A fitted model's guesses

ML-r2SCAN+rVV10 gives the (001) tetragonal CaMoTeO6 surface in P-42_1m a valence band maximum below the vacuum level of 8.16 eV.
ML-DFT (r2SCAN) predicts that the (101) tetragonal Zn-Mo-Rh-W compound Zn2Mo12Rh23W3 surface in P4/mmm has an E_vac − EF of 4.48 eV.
ML-r2SCAN with HSE06 band edges predicts that Ga2AsP(001) with a VNi3 overlayer (remark: this method failed a lab check) has a φBn of 1.08 eV.
ML-r2SCAN+rVV10 gives a film of cubic ZnSe2(110) on rhombohedral LaAlO3(01-12), lattice match 3 (remark: this method failed a lab check) a W_sep of 1.33 J m-2.
ML-DFT (r2SCAN) predicts that tetragonal BiCu2O4 (bismuth copper oxide) in I4_1/a has a hole effective mass mp* of 2.99 m_0.
ML-DFT (r2SCAN) gives trigonal ordered Mg0.5Hg0.5Te in P3m1 a conduction-band effective mass of 0.080 m_0.
ML-DFT (r2SCAN) predicts that tetragonal Ag-Pt-In compound Ag12Pt3In in P4/mmm has an unscreened plasma frequency of 6.39 eV.
ML-hybrid DFT (HSE06) predicts that monoclinic BiSF in Pm has a predicted band gap Eg of 2.34 eV.
ML-DFT (r2SCAN) gives monoclinic Li2HgIrF8 (lithium mercury iridium fluoride) in P2/m a hole effective mass mp* of 9.5 m_0.
ML-DFT (r2SCAN) predicts that Pd2Ge on diamond(001) has an interfacial energy per unit area (γ_int) of 4.74 J m-2.
ML-DFT-PBEsol predicts that tetragonal LaPt2B2 (lanthanum platinum boride) in I4/mmm has an elastic shear modulus of 56 GPa.
ML-DFT (r2SCAN) predicts that HfTiAsP in P-3m1 has a predicted band gap Eg of 0.00 eV.
ML-DFT (r2SCAN) gives melt-quenched amorphous Co19Fe73Zr8 (remark: a learned potential made the glass; the modulus is about 15% above a fully relaxed glass's) an E of 143 GPa.
an ML model of a dielectric-dependent hybrid + SOC predicts that the junction between β-Al0.5In0.25Ga1.25O3 and β-(Al0.375Ga0.625)2O3 (substrate: β-Al0.25Ga1.75O3(−201)) (remark: this method failed a lab check) has an Ec(β-Al0.75Ga1.25O3) - Ec(β-Al0.5In0.25Ga1.25O3) of 0.33 eV.
ML-r2SCAN and HSE06 predicts that orthorhombic BaFe2OTe2 in Pmmn has a static εr of 14.7.
ML-hybrid DFT (HSE06) gives monoclinic Zn2MnTa2O8 (zinc manganese tantalum oxide) in C2/c a predicted band gap Eg of 4.11 eV.
ML-DFT (r2SCAN) gives the (102) tetragonal Mn2OSe surface in I-42d a valence band maximum below the vacuum level of 5.02 eV.
ML-DFT (r2SCAN) predicts that tetragonal Ca4Y4Sb3N9 in P4_2/nmc has a predicted band gap Eg of 0.00 eV.
ML-r2SCAN+rVV10 with HSE06 band edges predicts that single-layer PdSe2 in contact with PdBi2 (remark: this method failed a lab check) has a φBn of 0.62 eV.
ML-HSE06 + SOC predicts that the junction between GeSn (Sn fraction 0.125) and In0.1875Al0.8125As0.25P0.625Sb0.125 (substrate: GaAs(110)) (remark: this method failed a lab check) has an Ev(Ge0.875Sn0.125) - Ev(In0.1875Al0.8125As0.25P0.625Sb0.125) of 1.31 eV.
ML-r2SCAN+rVV10 predicts that cubic Ca-La-Al compound CaLaAl4 in F-43m has an elastic shear modulus of 49 GPa.
ML-DFT (r2SCAN) gives Zr3Au on amorphous ZrO2 (remark: a learned potential made the glass) a work of separation W_sep without relaxation of 3.79 J m-2.
ML-DFT (r2SCAN) predicts that monoclinic LiGaGeSiN4 in Pc has a ΔEf of -0.83 eV atom⁻¹.
ML-r2SCAN+rVV10 gives Im-3m Li(110) on Cmcm CaSO4(001) (remark: this method failed a lab check) a W_sep of 0.43 J m-2.